Neural-network predictions for materials that may not exist (not first-principles results)

With ML-r2SCAN+rVV10 with HSE06 band edges, we obtain for the ZrSe2 (0001)/HfSiO4 (101) interface, lattice match 2 a barrier height for holes going from ZrSe2 to HfSiO4 of 0.88 eV.

Calculations on the ZnO (11-20)/Sb2Se3 (100) interface with ML-r2SCAN+rVV10 with HSE06 band edges yield a barrier height for holes going from ZnO to Sb2Se3 of -1.27 eV.

With ML-r2SCAN+rVV10 with HSE06 band edges, we obtain for F-43m InP(111)B on P63mc MgTe(10-10) a barrier height for holes going from InP to MgTe of 0.51 eV.

With ML-r2SCAN+rVV10 with HSE06 band edges, we obtain for the CaO2H2 (0001)/cubic CdSe (110) interface a barrier height for holes going from CaO2H2 to CdSe of -0.49 eV.

Calculations on the trigonal SiO2 (01-11)/Te (10-10) interface, lattice match 2 with ML-r2SCAN+rVV10 with HSE06 band edges yield a barrier height for holes going from SiO2 to Te of -4.12 eV.

With ML-r2SCAN+rVV10 with HSE06 band edges, we obtain for the SmSF (001)/SrBi2O4 (100) interface (remark: 4f levels left out) a barrier height for holes going from SmSF to SrBi2O4 of -0.84 eV.

With ML-r2SCAN+rVV10 with HSE06 band edges, we obtain for the SrTa2O6 (001)/BaSnO3 (100) interface a barrier height for holes going from SrTa2O6 to BaSnO3 of -0.42 eV.

Calculations on the rhombohedral Ga2O3 (0001)/InVO4 (010) interface with ML-r2SCAN+rVV10 with HSE06 band edges yield a barrier height for holes going from Ga2O3 to InVO4 of 1.59 eV.

With ML-r2SCAN+rVV10 with HSE06 band edges, we obtain for the LaYO3 (110)/AlF3 (01-12) interface a barrier height for holes going from LaYO3 to AlF3 of 4.48 eV.

With ML-r2SCAN+rVV10 with HSE06 band edges, we obtain for the MgSiN2 (010)/Cu2WS4 (001) interface a barrier height for holes going from MgSiN2 to Cu2WS4 of 0.19 eV.

With ML-r2SCAN+rVV10 with HSE06 band edges, we obtain for the SnSe (010) (Cmcm)/YN (100) interface a barrier height for holes going from SnSe to YN of 0.61 eV.

Calculations on the Fe2O3 (0001)/KBrO3 (11-20) interface with ML-r2SCAN+rVV10 with HSE06 band edges yield a barrier height for holes going from Fe2O3 to KBrO3 of 1.57 eV.